Estimates for ideal, clean interfaces

## cubic CoAl(110)/hexagonal Ta3AlC2(0001) junction
ML-r²SCAN+rVV10 results
work of separation: 4.89 J/m²

## tetragonal TaO2(100)/cubic PrB6(111) junction
ML-r²SCAN+rVV10 results
work of separation: 1.44 J/m²

## cubic Mo3Si(111)/orthorhombic ZnCl2(110) junction
ML-r²SCAN+rVV10 results
remark: this method failed a lab check: work of separation
work of separation: 1.48 J/m²

## hexagonal Hf3Al3C5(0001)/Fe2P-type Pd2Si(10-10) junction
ML-r²SCAN+rVV10 results
work of separation: 3.25 J/m²

## orthorhombic TlAgTe(001)/cubic GaN(110) junction
ML-r²SCAN+rVV10 results
work of separation: 0.92 J/m²

## tetragonal Ti2N(110)/cubic MgAu(111) junction
ML-r²SCAN+rVV10 results
work of separation: 3.18 J/m²

## tetragonal AgTaF6(001)/trirutile-type Bi2MgO6(100) junction
ML-r²SCAN+rVV10 results
work of separation: 0.8 J/m²

## hexagonal Sr3GaN3(10-11)/PuBr3-type DyCl3(010) junction
ML-r²SCAN+rVV10 results
work of separation: 0.5 J/m²